Surrogate-model predictions

| formula | space group | case | theory | result |
|---|---|---|---|---|
| 4H-SiC | - | 1NN complex of the Sn-on-C substitution with an interstitial Li atom | ML-estimated HSE06 | binding energy of the pair in charge state +2 0.17 eV |
| monoclinic ZrO2 | - | Fe_i interstitial beside carbon at an oxygen site | surrogate HSE06 | binding energy of the pair in charge state +6 -0.1 eV |
| monoclinic HfO2 | - | Lu on Hf's site next to Sn on Hf's site | estimated HSE06 | binding energy (positive if they attract) (Fermi level at mid-gap) 0.06 eV |
| monoclinic Ga2O3 | - | Hf_Ga-I_O complex | ML-predicted HSE06 | binding energy with pair and constituents neutral -0.72 eV |
| α-Al2O3 | - | one P atom in place of a host Al atom and a single F atom replacing O side by side | ML-estimated HSE06 | binding energy of the complex formed via F_O(-1) + P_Al(-4) → F_O–P_Al(-5) 3.1 eV |
| beta-Si3N4 | P63/m | C in place of one Si atom next to a Mg_Si substitution | ML-estimated HSE06 | binding energy for E_F pinned at mid-gap 0.62 eV |
| rhombohedral LaAlO3 | - | Hf occupying one La site paired with a single In atom replacing Al at nearest-neighbour distance | ML-estimated HSE06 | binding energy with the Fermi level at the valence band's top 0.15 eV |
| wurtzite GaN | - | substitutional Al on the Ga site and a single K interstitial side by side | ML-predicted HSE06 | binding energy (positive if they attract) (Fermi level at mid-gap) 0.05 eV |
| bixbyite In2O3 | - | extra K atom between lattice sites immediately neighbouring Cl substituting for O | ML-HSE06 | binding energy (positive if they attract) (Cl_O(+1) + K_i(+1) → Cl_O–K_i(+2)) -0.32 eV |
| zinc-blende GaAs | - | Zr on Ga's site next to interstitial H | ML-predicted HSE06 | binding energy (positive if they attract) (between neutral defects) 1.74 eV |